Machine-learning estimates, not calculations

1. monoclinic HfO2 [P21/c], interstitial Fe next to interstitial N: surrogate hybrid DFT (HSE06) (remark: shallow levels aren't counted) transition level above valence band (-2/-3) 4.48 eV
2. monoclinic zirconia [No. 14], antimony–aluminum complex (Sb_{Zr}–Al_{Zr}): estimated hybrid DFT (HSE06) (remark: shallow levels aren't counted) transition level above valence band (+1/0) 0.74 eV
3. gallium nitride, nickel–cobalt complex (Ni_{i}–Co_{i}): ML-hybrid DFT (HSE06) (remark: shallow levels aren't counted) transition level above valence band (+3/+2) 0.85 eV
4. gallium phosphide, nickel–nitrogen complex (Ni_{Ga}–N_{P}): ML-predicted hybrid DFT (HSE06) (remark: shallow levels aren't counted) transition level above valence band (0/-1) 0.28 eV
5. zinc oxide, phosphorus–sodium complex (P_{O}–Na_{Zn}): surrogate hybrid DFT (HSE06) (remark: shallow levels aren't counted) transition level above valence band (+5/+4) 0.23 eV
6. aluminum nitride, niobium–hafnium complex (Nb_{Al}–Hf_{Al}): ML-hybrid DFT (HSE06) (remark: shallow levels aren't counted) transition level above valence band (+3/+2) 2.28 eV
7. C [Fd-3m], Cl on C's site next to Sn on C's site: ML-predicted hybrid DFT (HSE06) (remark: shallow levels aren't counted) transition level above valence band (+2/+1) 1.83 eV
8. 4H-silicon carbide [No. 186], sulfur–fluorine complex (S_{C}–F_{C}): estimated hybrid DFT (HSE06) (remark: shallow levels aren't counted) transition level above valence band (+2/+1) 2.04 eV
9. gallium antimonide, copper–selenium complex (Cu_{i}–Se_{Sb}): ML-predicted hybrid DFT (HSE06) (remark: shallow levels aren't counted) transition level above valence band (+2/0) 0.56 eV
10. zircon-type ZrSiO4, titanium–nitrogen complex (Ti_{Zr}–N_{O}): estimated hybrid DFT (HSE06) (remark: shallow levels aren't counted) transition level above valence band (0/-1) 2.37 eV
11. beta-gallium oxide, manganese–carbon complex (Mn_{Ga}–C_{O}): ML-hybrid DFT (HSE06) (remark: shallow levels aren't counted) transition level above valence band (+3/+2) 2.53 eV
12. hexagonal lanthanum oxide [No. 164], potassium–hydrogen complex (K_{i}–H_{i}): ML-hybrid DFT (HSE06) (remark: shallow levels aren't counted) transition level above valence band (+2/0) 3.21 eV